A fitted model's guesses for possibly hypothetical materials (not calculations)

[ML-r2SCAN+rVV10] a-Al0.67La0.33O1.147N0.235 (remark: a learned potential made the glass): Young's modulus E = 112 GPa
[ML-r2SCAN+rVV10] amorphous Hf96Ta3Al1 oxide (remark: a learned potential made the glass): Young's modulus E = 151 GPa